Surrogate-model predictions

1. P-6m2 MoP(10-10) on P-3m1 SrMg2As2(0001): ML-r2SCAN+rVV10 (remark: this method failed a lab check: work of separation) work of separation 1.13 J/m²
2. Ga2O3(100) (C2/m)/MgBe2N2(10-11) (P-3m1) stack: ML-r2SCAN+rVV10 work of separation 1.59 J/m²
3. YPt2(110) (Fd-3m)/Sr3P2O8(01-12) (R-3m) stack: ML-r2SCAN+rVV10 (remark: this method failed a lab check: work of separation) work of separation 1.41 J/m²
4. PtIn2(111) (Fm-3m)/Po(100) (Pm-3m) stack: ML-r2SCAN+rVV10 work of separation 0.99 J/m²